ML-r2SCAN+U+rVV10 predicts that MoSe$_{2}$Br$_{12}$ (Fdd2) has an electron band mass of 6 m₀.
ML-r2SCAN+U predicts that CoMnCrO$_{4}$ (P4$_{1}$22) has an electron band mass of 1.8 m₀.
ML-r2SCAN predicts that Zr$_{3}$Pt$_{3}$As$_{4}$ (I-43d) has an electron band mass of 0.6 m₀.
ML-r2SCAN+U predicts that Mg$_{2}$Ti$_{3}$Mn$_{6}$V$_{2}$O$_{20}$ (Aea2) has an electron band mass of 5 m₀.
ML-r2SCAN+rVV10 predicts that Ca$_{5}$As$_{2}$H$_{18}$C$_{13}$S$_{2}$O$_{6}$ (Fmmm) has an electron band mass of 1.3 m₀.
ML-r2SCAN gives CdSe$_{2}$O$_{5}$ (Pbcn) an electron band mass of 1.0 m₀.
ML-r2SCAN gives Hg2MoO4(SeO3) (P21) an electron band mass of 1.5 m₀.
ML-r2SCAN+rVV10 predicts that PdSO4 (Cc) has an electron band mass of 2.8 m₀.
ML-r2SCAN+rVV10 predicts that CdSnGeS$_{4}$ (P2$_{1}$/m) has an electron band mass of 0.6 m₀.
ML-r2SCAN+rVV10 gives Ba$_{4}$TiSb$_{4}$ (Imm2) an electron band mass of 1.6 m₀.
ML-r2SCAN+rVV10 predicts that BaLuCuSe$_{2}$S (Cmcm) has an electron band mass of 0.5 m₀.
ML-r2SCAN predicts that SrTlAs$_{3}$Se$_{4}$S$_{2}$ (Cm) has an electron band mass of 0.4 m₀.
ML-r2SCAN predicts that mercury(II) chromate (Pnma) has an electron band mass of 2.5 m₀.
ML-r2SCAN+rVV10 predicts that H$_{15}$C$_{15}$BrN$_{2}$O$_{3}$ (I-4m2) has an electron band mass of 7 m₀.
ML-r2SCAN+rVV10 predicts that Cs$_{2}$Gd$_{2}$PaSe$_{6}$ (C2/m) has an electron band mass of 3 m₀.
ML-r2SCAN+rVV10 predicts that CeC2O4 (C2/c) has an electron band mass of 30 m₀.
ML-r2SCAN gives Tb$_{2}$Be$_{3}$CO$_{8}$ (P1) an electron band mass of 1.7 m₀.
ML-r2SCAN+U predicts that Fe$_{3}$Ni$_{4}$Se$_{3}$O$_{14}$ (Pbcn) has an electron band mass of 12 m₀.
ML-r2SCAN predicts that MgAl$_{2}$GeSb$_{2}$O$_{9}$ (P1) has an electron band mass of 0.9 m₀.
ML-r2SCAN+rVV10 predicts that Sr$_{6}$Mg$_{2}$GeP$_{4}$ (P-1) has an electron band mass of 0.6 m₀.
ML-r2SCAN+rVV10 gives C$_{16}$H$_{14}$IN$_{5}$ (P2$_{1}$) an electron band mass of 8 m₀.
ML-r2SCAN+U gives GaV$_{2}$O$_{4}$ (Cm) an electron band mass of 4 m₀.
ML-r2SCAN predicts that Ta$_{6}$Si$_{2}$O$_{11}$ (P-3m1) has an electron band mass of 1.2 m₀.
ML-r2SCAN gives CaLuAlS4 (I4mm) an electron band mass of 0.4 m₀.
ML-r2SCAN gives SrCaSi$_{6}$Ge$_{2}$O$_{18}$ (P-6c2) an electron band mass of 0.5 m₀.
ML-r2SCAN+U predicts that BaIn$_{7}$GaNi$_{2}$O$_{15}$ (P-1) has an electron band mass of 0.26 m₀.
ML-r2SCAN+rVV10 predicts that C$_{18}$H$_{38}$N$_{4}$O$_{8}$ (P-1) has an electron band mass of 8 m₀.
ML-r2SCAN predicts that Mg5In3GaO9 (Pna21) has an electron band mass of 0.6 m₀.
ML-r2SCAN, without spin-orbit coupling, over all directions predicts that Sr$_{2}$Cu$_{7}$PSe$_{3}$S$_{5}$ (C2/c) has an electron band mass of 0.9 m₀.
ML-r2SCAN+rVV10 predicts that KLa$_{2}$PTe$_{2}$ (P-3m1) has an electron band mass of 0.5 m₀.
ML-r2SCAN+rVV10 gives CsLiIn$_{2}$I$_{4}$ (P4$_{1}$) an electron band mass of 0.6 m₀.
ML-HSE06 with spin-orbit coupling where it matters, over all directions predicts that manganese orthostannate (Fd-3m) has an electron band mass of 0.3 m₀.